Calculated results with some random noise added

crystal & space group & case & theory & remark & result \\
\hline
α-Al2O3 & R-3c & Zn_Al-Zn_Al complex & approximate HSE06 & - & energy released by the reaction Zn_Al(0) + Zn_Al(+1) → Zn_Al–Zn_Al(+1) 0.32 eV \\
HfZrO4 & Pc & tantalum at a hafnium site beside magnesium on the hafnium site, an ordered alloy & approximate HSE06 & the host may rearrange around Mg_Hf(0) & neutral binding energy 4.22 eV \\
monoclinic HfO2 & - & Sc substituting for Hf and the F_i defect on neighbouring sites & approximate HSE06 & Sc_Hf–F_i(0) can rearrange into a lower defect; the host may rearrange around Sc_Hf–F_i(0); Sc_Hf–F_i can rearrange into a lower defect; the host may rearrange around F_i(0); F_i can rearrange into a lower defect & binding energy (positive if they attract) (between neutral defects) 0.36 eV \\
cubic BAs & F-43m & 1NN complex of a single B vacancy with a single C atom replacing As & approximate HSE06 & - & fixed-charge binding energy (q = -1) 0.49 eV \\
wurtzite GaN & - & first-neighbour pair formed by the F_i defect and the Be-on-Ga substitution & approximate HSE06 & Be_Ga–F_i can rearrange into a lower defect; F_i can rearrange into a lower defect & complex binding energy, Be_Ga(-1) + F_i(0) → Be_Ga–F_i(-1) 0.91 eV \\
4H-SiC & - & Al substituting for Si paired with an O_i interstitial & approximate HSE06 & - & binding energy (positive if they attract) (between neutral defects) 2.27 eV \\
zircon, ZrSiO4 & - & nearest-neighbor pair of P on the Si site and N in place of one O atom & approximate HSE06 & - & binding energy (attraction positive) for N_O(-1) + P_Si(+1) → N_O–P_Si(0) 0.83 eV \\
tetragonal SrTiO3 & - & empty Sr lattice site directly beside Na occupying one Sr site & approximate HSE06 & sensitive to the host's soft mode; the perfect host can distort, which the reference lacks & binding energy of the complex formed via Na_Sr(-1) + v_Sr(-2) → Na_Sr–v_Sr(-3) -0.11 eV \\
zinc-blende AlAs & F-43m & nearest-neighbour configuration of interstitial H and O at a site normally held by As & approximate HSE06 & - & Fermi-level-dependent binding energy at mid-gap 1.75 eV \\
Si-I & - & nearest-neighbor pair of a Sn atom occupying a Si site and Sn substituting for Si & approximate HSE06 & - & binding energy (positive if they attract) (between neutral defects) 0.14 eV \\
diamond & - & As-on-C substitution in the first coordination shell of As on the C sublattice & approximate HSE06 & As_C–As_C(-1) has rearranged away from the named sites; the host may rearrange around As_C–As_C(-1); As_C–As_C(-1) may not be converged & binding energy (Fermi level at the conduction band's bottom) 2.01 eV \\
β-Ga2O3 & - & Si on Ga's site next to interstitial O & approximate HSE06 & - & equilibrium binding energy at the host's own trapped hole's level -0.99 eV \\
zinc-blende InP & F-43m & Si on the In sublattice and a single H interstitial side by side & approximate HSE06 & - & neutral complex dissociation energy 0.38 eV \\
wurtzite ZnO & P63mc & Sn_Zn-V_Zn pair & approximate HSE06 & - & binding energy (Fermi level at the valence band's top) 0.71 eV \\
alpha-quartz SiO2 & P3221 & one H atom in an interstitial position as a nearest neighbour of interstitial H & approximate HSE06 & - & binding energy (positive if they attract) (Fermi level at mid-gap) 0.78 eV \\
SiGe, ordered as zinc blende (the real alloy is random) & - & As-on-Si substitution in the first coordination shell of Sn occupying one Ge site & approximate HSE06 & As_Si–Sn_Ge(+1) can rearrange into a lower defect; Sn_Ge(0) can rearrange into a lower defect & binding energy (positive if they attract) (Fermi level at mid-gap) 0.32 eV \\
CaF2 & Fm-3m & complex of a H atom at an interstitial site and a H interstitial & approximate HSE06 & - & stabilization energy of the pair in H_i(-1) + H_i(+1) → H_i–H_i(0) 3.74 eV \\
bixbyite In2O3 & - & nearest-neighbour pair of an extra O atom between lattice sites and Hf on the In sublattice & approximate HSE06 & - & binding energy (positive if they attract) (Fermi level at mid-gap) 0.67 eV \\
hexagonal La2O3 & P-3m1 & nearest-neighbor pair of aluminum in place of one lanthanum atom and an Al_La substitution & approximate HSE06 & - & binding energy of the pair in charge state +1 0.16 eV \\
bulk 2H-WS2 & - & Re substituting for W in the first coordination shell of an interstitial H atom & approximate HSE06 & the donor level of Re_W is probably too deep & complex binding energy, Re_W(+1) + H_i(+1) → Re_W–H_i(+2) -0.12 eV \\
monoclinic ZrO2 & - & Ca_Zr substitution paired with yttrium on the zirconium site & approximate HSE06 & the host may rearrange around Ca_Zr–Y_Zr(-1); the host may rearrange around Ca_Zr(0) & binding energy associated with Ca_Zr(0) + Y_Zr(-1) → Ca_Zr–Y_Zr(-1) 0.48 eV \\
zinc-blende CdTe & - & As on Te's site next to Ga on Cd's site & approximate HSE06 & - & association energy for As_Te(-1) + Ga_Cd(+1) → As_Te–Ga_Cd(0) 0.5 eV \\
periclase (MgO) & - & Na-on-Mg substitution directly beside the Li-on-Mg substitution & approximate HSE06 & - & charge-conserving binding energy for Li_Mg(-1) + Na_Mg(-1) → Li_Mg–Na_Mg(-2) -0.34 eV \\
rutile SnO2 & - & complex of indium substituting for tin and niobium on the tin site & approximate HSE06 & - & energy lowering upon pairing, In_Sn(-1) + Nb_Sn(+1) → In_Sn–Nb_Sn(0) 0.61 eV \\
c-BN & - & nearest-neighbor pair of O in place of one N atom and Mg substituting for B & approximate HSE06 & - & binding energy (positive if they attract) (Fermi level at the valence band's top) 0.97 eV \\
ZnTe & F-43m & complex of nitrogen replacing a tellurium atom and a missing tellurium atom & approximate HSE06 & the host may rearrange around N_Te–v_Te(-1); N_Te–v_Te can rearrange into a lower defect; v_Te can rearrange into a lower defect & defect-pair binding energy for N_Te(-1) + v_Te(0) → N_Te–v_Te(-1) 0.54 eV \\
argutite (GeO2) & - & Si_Ge substitution paired with a vacant germanium site & approximate HSE06 & Si_Ge–v_Ge can rearrange into a lower defect; v_Ge can rearrange into a lower defect & charge-conserving binding energy for Si_Ge(0) + v_Ge(-3) → Si_Ge–v_Ge(-3) 0.45 eV \\
bixbyite Y2O3 & - & N_O-H_i complex & approximate HSE06 & - & stabilization energy of the pair in N_O(-1) + H_i(+1) → N_O–H_i(0) 1.64 eV \\
litharge-type SnO & - & F_O substitution paired with Ga replacing a Sn atom & approximate HSE06 & - & pair binding energy for a Fermi level at the conduction band's bottom 0.42 eV \\
β-Si3N4 & P63/m & nearest-neighbor pair of a Ti_Si substitution and a Si_N substitution & approximate HSE06 & - & energy released by the reaction Si_N(+1) + Ti_Si(-1) → Si_N–Ti_Si(0) 1.39 eV \\
rutile TiO2 & P42/mnm & extra H atom between lattice sites directly beside one Mg atom in place of a host Ti atom & approximate HSE06 & sensitive to the host's soft mode & neutral binding energy 2.57 eV \\
diamond-cubic Ge & - & Sb-on-Ge substitution in the first coordination shell of Ga occupying one Ge site & approximate HSE06 & - & binding energy (positive if they attract) (Ga_Ge(-1) + Sb_Ge(+1) → Ga_Ge–Sb_Ge(0)) 0.49 eV \\